Properties predicted by machine learning for real and hypothetical materials (not simulated directly):

Ag₄Mg₃Ge₄ (space group Immm, No. 71) / ML-r2SCAN / Young's modulus: 57 GPa
In2Dy2Cu4Mg2S9 (space group C2/m) / ML-r2SCAN / Young's modulus: 83 GPa